Estimates, from a fitted model

Table. ML-estimated fundamental gap [eV].
RuSe0.3S0.7F: 1.09
Li0.52Cu1.48BaMnS4: 1.06
Ca0.03Cu0.97As2O4: 2.31
In0.94Cs0.06Sb2S4Cl (space group C2/m): 1.83
CsAlSe2: 3.70
Sm2Te0.98Cr0.02O6: 3.62
Be3Y2TeO9 (space group No. 165): 4.45
HfZnCu2S4 (space group No. 31): 2.46
Ba2YInO5: 3.77
Cs3Ag2Bi5O10: 2.54
CsEuSi0.98Sn0.02S4: 1.85
YAgTiS4: 1.03
Rh1.6V0.4S3: 0.45
Ga0.7In0.3Sb: 0.49
Mg2Ge2As3P: 1.71
Cu1.1Pt0.83Rh0.0742Pd0.0658Bi0.97S2.96: 0.87
SmIn3B4O12: 4.79
LiH3S2O6: 6.83
Rb2PdCl4 (space group P4/mmm): 1.96
Cd0.9Mg0.1Se: 1.97
Cr3BO5: 1.48
Ga0.67In0.33Se: 1.65
Gd2Ti0.9Re0.1MnO6: 1.81
Zn0.7Mg0.3Ga2O4: 4.63
CsSn0.96Ge0.04Br3 (space group Pm-3m): 1.85
MgSeO4 (magnesium selenate): 5.28
Mn2Re2O7 (space group No. 227): 0.65
SnH5CN2Cl3: 3.42
Cu3Bi6Se10F: 0.50
Sm0.56Nd0.44ScO3: 5.36
Dy2Zr2O7: 4.77
LiBi3BaS6: 1.03